Surrogate-model predictions

{"compound": "HfO2", "space_group": "Pca21", "system": "Co migration by the interstitial mechanism, polar orthorhombic, charge +1", "method": "surrogate HSE", "migration barrier [eV]": 2.03}